- interface of Ge with GaAs0.875Sb0.125, pseudomorphic on GaAs(001): ML-HSE06 with spin–orbit coupling (remark: this method failed a lab check) hole barrier from the first layer into the second 0.35 eV
- CuPbTlSiO4 (No. 14): ML-r²SCAN+U estimated band gap 2.19 eV
- cubic Cu3NbSe4 (100) with a tetragonal Sn (100) overlayer: ML-r²SCAN+rVV10 with HSE06 band edges (remark: this method failed a lab check) electron barrier 0.88 eV
- Si0.63Ge0.3Mg0.07O1.789N0.094 glass: an ML model of a learned potential density 2.62 g/cm³
- double-layer ZrSiS: ML-r²SCAN+rVV10 (remark: this method failed a lab check) work of separation 0.441 J/m²
- La6SnInFe2 (No. 1): ML-r²SCAN+U (remark: without LO-TO splitting) top optical phonon 184 cm⁻¹
- CrBF6 (No. 12): ML-r²SCAN+U shear modulus 24.4 GPa
- interface of K0.5Na0.5TaO3 with CaZr0.75Ti0.25O3, pseudomorphic on KTaO3(001): an ML model of a dielectric-dependent hybrid with spin–orbit coupling (remark: this method failed a lab check) hole barrier from the first layer into the second 0.18 eV
- interface of β-Al1.25In0.25Ga0.5O3 with β-Al0.25Ga1.75O3, pseudomorphic on β-Al1.5In0.25Ga0.25O3(010): an ML model of a dielectric-dependent hybrid with spin–orbit coupling (remark: this method failed a lab check) hole barrier from the first layer into the second -0.17 eV
- GePd2Cu3 (No. 12): ML-r2SCAN meta-GGA resistivity at 300 K 10.1 μΩ cm
- interface of In0.6875Al0.3125As0.5625P0.4375 with GaAs0.875Sb0.125, pseudomorphic on InP(001): ML-HSE06 with spin–orbit coupling (remark: this method failed a lab check) electron barrier from the first layer into the second -0.27 eV
- Fm-3m KF(100) on I-42d CuGaSe2(101): ML-r²SCAN+rVV10 with HSE06 band edges valence offset (film less substrate) -3.14 eV